Estimates for ideal, clean interfaces

hexagonal Nb5N6(10-10) covered by cubic MgPd(110) was studied in estimated r2SCAN+rVV10, where its work of separation W_sep equals 2.69 J/m^2.
Cmce CoGe2(201) on Fm-3m Co2MnSi(110) was studied in estimated r2SCAN+rVV10, where its work of separation W_sep equals 3.38 J/m^2.
monoclinic MoTe2(001) covered by cubic LaPd3(100) was studied in estimated r2SCAN+rVV10, where its work of separation W_sep equals 1.36 J/m^2.
R-3m BaGeF6(01-12) on R-3c AlF3(01-12) was studied in estimated r2SCAN+rVV10, where its work of separation W_sep equals 1.34 J/m^2.